Q: What does ML-r2SCAN+rVV10 give for a-Si$_{0.44}$Sn$_{0.21}$In$_{0.2}$Zn$_{0.15}$O$_{1.75}$ (remark: a learned potential made the glass)?
A: The formation energy per atom (E$_{form}$) is -2.28 eV/atom.

Q: What does ML-r2SCAN+rVV10 give for a-Ga$_{31}$S$_{15}$Se$_{23}$Te$_{31}$ (remark: a learned potential made the glass)?
A: The formation energy per atom (E$_{form}$) is -0.38 eV/atom.

Q: What does ML-r2SCAN+rVV10 give for a-Ge$_{15}$Si$_{56}$Te$_{29}$ (remark: a learned potential made the glass)?
A: The formation energy per atom (E$_{form}$) is 0.13 eV/atom.

Task: estimate the ML-r2SCAN+rVV10 result for a-C$_{45}$H$_{28}$Lu$_{15}$N$_{12}$ (2.013 g/cc) (remark: a learned potential made the glass).
Answer: formation energy per atom (E$_{form}$) -0.39 eV/atom

Q: What does ML-r2SCAN+rVV10 give for amorphous As61Ge13Se26 (remark: a learned potential made the glass)?
A: The formation energy per atom (E$_{form}$) is 0.03 eV/atom.

Task: estimate the ML-r2SCAN+rVV10 result for a-In$_{0.46}$Zn$_{0.31}$W$_{0.12}$Ga$_{0.11}$O$_{1.525}$ (remark: a learned potential made the glass).
Answer: formation energy per atom (E$_{form}$) -1.84 eV/atom

Q: What does ML-r2SCAN+rVV10 give for a-Ba$_{33}$Ge$_{6}$S$_{61}$ (remark: a learned potential made the glass)?
A: The formation energy per atom (E$_{form}$) is -1.57 eV/atom.

Q: What does ML-r2SCAN+rVV10 give for amorphous Si69La31 oxide (remark: a learned potential made the glass)?
A: The formation energy per atom (E$_{form}$) is -3.25 eV/atom.